Values estimated by a neural network for known or invented materials (not simulated directly):

Compound  Space group  System  Functional  Remark  Result
Nb3Au2/GaN(000-1) metal-semiconductor junction  -  -  ML-r2SCAN with HSE06 band edges  this method failed a lab check  Ec − EF at the interface 1.02 eV
BaIn2O4  P21/m  Zr-on-In substitution  ML-DD-RSH-CAM  further charges may be stable  (+1/0) CTL above the VBM 5.14 eV
NaTlO2  I41/amd  -  ML-HSE  -  predicted bandgap 1.23 eV
Pd3Ag2H  Imm2  (100) slab  ML-r²SCAN  -  surface energy 1.26 J/m2